# Approximate values from a learned model for possibly hypothetical materials (not first-principles results)

AcISe (space group Pmmn) | ML-r2SCAN+rVV10 shifted to the HSE06 gap | birefringence Δn at 589 nm 0.12
Cs2GeO12Se3 (space group Pnma) | ML-r2SCAN shifted to the HSE06 gap | birefringence Δn at 589 nm 0.015
BaGaO5Ta (space group C2/c) | ML-r2SCAN shifted to the HSE06 gap | birefringence Δn at 589 nm 0.04
AgLi2NbS4 (space group Pc) | ML-r2SCAN+rVV10 shifted to the HSE06 gap | birefringence Δn at 589 nm 0.10
C8H8O14P2Sn4 (space group P21/c) | ML-r2SCAN+rVV10 shifted to the HSE06 gap | birefringence Δn at 589 nm 0.10
C12H15Br3 (space group P-1) | ML-r2SCAN+rVV10 shifted to the HSE06 gap | birefringence Δn at 589 nm 0.3
KTlGeTe2S (space group C2/m) | ML-r2SCAN+rVV10 shifted to the HSE06 gap | birefringence Δn at 589 nm 0.7
C14H10BrCrN2O3S (space group P-1) | ML-r2SCAN+rVV10 shifted to the HSE06 gap | birefringence Δn at 589 nm 0.5
CuInSSe (space group Pmm2) | ML-r2SCAN+rVV10 shifted to the HSE06 gap | birefringence Δn at 589 nm 0.23
AsBe2H (space group Pm) | ML-r2SCAN shifted to the HSE06 gap | birefringence Δn at 589 nm 0.23
Sr3FeGe2Au3Br2O10 (space group P-1) | ML-r2SCAN+U shifted to the HSE06 gap | birefringence Δn at 589 nm 0.3
CuIn2O14Te2W2 (space group P-1) | ML-r2SCAN shifted to the HSE06 gap | birefringence Δn at 589 nm 0.13
Bi2FeLuSe6 (space group R3) | ML-r2SCAN shifted to the HSE06 gap | birefringence Δn at 589 nm 0.3
CrF2NiO8P2V (space group P1) | ML-r2SCAN+U shifted to the HSE06 gap | birefringence Δn at 589 nm 0.14
C14H10Al4O4 (space group P-1) | ML-r2SCAN+rVV10 shifted to the HSE06 gap | birefringence Δn at 589 nm 0.4
AgBa2GaS5 (space group Cmc21) | ML-r2SCAN+rVV10 shifted to the HSE06 gap | birefringence Δn at 589 nm 0.4
CaNNa (space group Pnma) | ML-r2SCAN shifted to the HSE06 gap | birefringence Δn at 589 nm 0.08
F2H10N2O5Si15 (space group Pc) | ML-r2SCAN+rVV10 shifted to the HSE06 gap | birefringence Δn at 589 nm 0.21
AlC2P (space group P-4) | ML-r2SCAN shifted to the HSE06 gap | birefringence Δn at 589 nm 0.07
Br2Cl4KMnTl (space group P-1) | ML-r2SCAN+U+rVV10 shifted to the HSE06 gap | birefringence Δn at 589 nm 0.5
C13H8Pd2Y2O5 (space group C2/c) | ML-r2SCAN+rVV10 shifted to the HSE06 gap | birefringence Δn at 589 nm 0.3
Ag2Br4Zn (space group I-4) | ML-r2SCAN+rVV10 shifted to the HSE06 gap | birefringence Δn at 589 nm 0.015
Rb3InO3 (space group P21/c) | ML-r2SCAN+rVV10 shifted to the HSE06 gap | birefringence Δn at 589 nm 0.05
Co2F5H (space group Pnma) | ML-r2SCAN shifted to the HSE06 gap | birefringence Δn at 589 nm 0.04
Cl8Li2MnNp (space group P2/m) | ML-r2SCAN+U+rVV10 shifted to the HSE06 gap | birefringence Δn at 589 nm 0.14
Al2Bi3P5S20 (space group P312) | ML-r2SCAN+rVV10 shifted to the HSE06 gap | birefringence Δn at 589 nm 0.12
As3Cu2P4Rb5Si3 (space group Cmcm) | ML-r2SCAN+rVV10 shifted to the HSE06 gap | birefringence Δn at 589 nm 0.6
C8H15N3O3S (space group P-1) | ML-r2SCAN+rVV10 shifted to the HSE06 gap | birefringence Δn at 589 nm 0.3
CuCaF4 (space group I4/mcm) | ML-r2SCAN shifted to the HSE06 gap | birefringence Δn at 589 nm 0.023
BiScIn2O6 (space group R3) | ML-r2SCAN shifted to the HSE06 gap | birefringence Δn at 589 nm 0.05
Al2BiIn4 (space group I-4) | ML-r2SCAN+rVV10 shifted to the HSE06 gap | birefringence Δn at 589 nm 0.3
MgO6RuY2 (space group P-1) | ML-r2SCAN+U shifted to the HSE06 gap | birefringence Δn at 589 nm 0.3